ML-RPBE predicts that the (112) surface of CoNi6Al (space group P4/mmm) has an adsorption energy of CO calculated with the RPBE functional of -1.57 eV.

an ML model of the study of adsorption in HSE06+D4 (starting from r2SCAN's structures) gives NiSc₂As(001) surface (space group #38) a HSE06-D4 Ead of O of -2.09 eV.

ML-BEEF-vdW, on RPBE's structures predicts that Pt₃Mn₂Mg₂Gd₂O₁₅(01-1) surface (space group #2) has a ΔE_ads of H* (DFT, BEEF-vdW) of -1.75 eV.

ML-RPBE gives AlInV₄N₂(11-20) surface (space group #187) a RPBE adsorption energy of H of -0.53 eV.

an ML model of the study of adsorption in HSE06+D4 (starting from r2SCAN's structures) predicts that Sr₅O₃(100) surface (space group #129) has a HSE06-D4 Ead of F of -3.31 eV.

ML-DFT (r2SCAN) gives the (10-10) surface of Ba3CoSn2O9 (space group P63/mmc) a H adsorption energy (r2SCAN) of -1.93 eV.

an ML model of the study of adsorption in HSE06 (starting from r2SCAN's structures) predicts that Al₂Co₃Sr(110) surface (space group #65) has a H adsorption energy (HSE06) of -0.79 eV.

ML-RPBE gives Nb₂Tb₃P₂S₃(010) surface (space group #29) a RPBE adsorption energy of H of -0.05 eV.

ML-DFT (r2SCAN) predicts that Cu₃Pd(111) surface (space group #221) has a r²SCAN adsorption energy of NH₃ of -0.74 eV.

ML-DFT (r2SCAN) gives RuTiAuO₆(010) surface (space group #33) a F adsorption energy (r2SCAN) of 0.79 eV.

ML-RPBE gives Bi₂PdCa(010) surface (space group #63) a RPBE adsorption energy of N of 1.19 eV.

ML-DFT (r2SCAN) gives the (100) surface of PdAsO (space group P213) a C adsorption energy (r2SCAN) of 4.25 eV.

ML-RPBE predicts that the (010) surface of UIn2 (space group Cmmm) has a RPBE adsorption energy of H of 0.12 eV.

ML-RPBE predicts that the (100) surface of ThAu4Ge8 (space group I4/mmm) has a RPBE adsorption energy of H of 0.12 eV.

ML-RPBE gives Ga₂Pd₅B(001) surface (space group #140) an adsorption energy of OH calculated with the RPBE functional of -0.18 eV.

an ML model of the study of adsorption in HSE06 (starting from r2SCAN's structures) predicts that Co₂₁Ge₂B₆(111) surface (space group #225) has a H adsorption energy (HSE06) of -0.71 eV.